# Approximate values from a learned model

| compound | space group | case | functional | remark | result |
|---|---|---|---|---|---|
| rock-salt dysprosium antimonide | - | - | ML-DFT (r2SCAN) | - | intrinsic resistivity at 300 K 22 μΩ-cm |
| monoclinic indium aluminum arsenide (InAl2As3) | Cc, no. 9 | As antisite on the Al site | ML-hybrid DFT (HSE06) | further charges may be stable | transition level ε(+/0) measured from the VBM 1.0 eV |